# A fitted model's guesses for materials that may not exist (not simulated directly)

Calculations on SrCo(IrO3)2 [P-1, triclinic] with ML-r2SCAN+U yield an electron effective mass of 6.3 electron masses. Calculations on K6BeTl2F10 [P1, triclinic] with ML-r2SCAN meta-GGA yield an electron effective mass of 1.35 electron masses. Calculations on Na9Tc2AgI8Cl10 [I4mm, tetragonal] with ML-r2SCAN+rVV10 yield an electron effective mass of 6.4 electron masses. Calculations on CdGa4As4Se [R3m, rhombohedral] with ML-r2SCAN+rVV10 yield an electron effective mass of 0.061 electron masses. Calculations on ZnBeS2 [Pmc2_1, orthorhombic] with ML-r2SCAN+rVV10 yield an electron effective mass of 0.45 electron masses. With ML-r2SCAN meta-GGA, we obtain for BaSiAs2S6 [P2_1/c, monoclinic] an electron effective mass of 1.42 electron masses. With ML-r2SCAN+rVV10, we obtain for AuC10N2H6I4F2 [P-1, triclinic] an electron effective mass of 4.0 electron masses. With ML-r2SCAN+U, we obtain for ZnPtCuO4 [Imma, orthorhombic] an electron effective mass of 1.59 electron masses. Calculations on SrMg2Cu6O12 [I4_1/a, tetragonal] with ML-r2SCAN meta-GGA yield an electron effective mass of 2.50 electron masses. Calculations on MgPtTe3O12 [Pna2_1, orthorhombic] with ML-r2SCAN meta-GGA yield an electron effective mass of 0.60 electron masses. With ML-r2SCAN meta-GGA, we obtain for K2ZrF6 [P4_2/mnm, tetragonal] an electron effective mass of 5.6 electron masses. With ML-r2SCAN meta-GGA, we obtain for Bi3ScO6 [R-3, rhombohedral] an electron effective mass of 0.98 electron masses. With ML-r2SCAN meta-GGA, we obtain for TlK2NiO2 [I4/mmm, tetragonal] an electron effective mass of 2.65 electron masses. With ML-r2SCAN+U+rVV10, we obtain for NaCu2ScF8 [P4/mcc, tetragonal] an electron effective mass of 11.6 electron masses. With ML-r2SCAN+U, we obtain for PbGa2GeO6 [Imma, orthorhombic] an electron effective mass of 0.67 electron masses. With ML-r2SCAN+rVV10, we obtain for K2Sc2BeGe2Se9 [I-4, tetragonal] an electron effective mass of 1.66 electron masses. Calculations on Li6AlInH12 [P21/c] with ML-r2SCAN meta-GGA yield an electron effective mass of 0.61 electron masses. With ML-r2SCAN meta-GGA, we obtain for K2HgS [Cmcm] an electron effective mass of 0.49 electron masses. Calculations on Cs2K2O(NO2)2 [Immm, orthorhombic] with ML-r2SCAN meta-GGA yield an electron effective mass of 5.9 electron masses. Calculations on Cu2ZnSiTe3S [Cm, monoclinic] with ML-r2SCAN meta-GGA yield an electron effective mass of 0.29 electron masses. With ML-r2SCAN+rVV10, we obtain for UHBr6 [P-1, triclinic] an electron effective mass of 15.8 electron masses. With ML-r2SCAN+rVV10, we obtain for YBiCl6 [C2, monoclinic] an electron effective mass of 2.8 electron masses. Calculations on KScZnS3 [Cmcm, orthorhombic] with ML-r2SCAN meta-GGA yield an electron effective mass of 1.13 electron masses. Calculations on Mg2Ga2Se3S2 [P-3m1, trigonal] with ML-r2SCAN+rVV10 yield an electron effective mass of 0.190 electron masses.